Rough figures, taken from calculations and perturbed at random

| Crystal | Case | Functional | E_C − ε(+1/0) [eV] |
|---|---|---|---|
| 4H-SiC | Al on Si's site next to a vacancy of C | approximate HSE06 | 1.06 |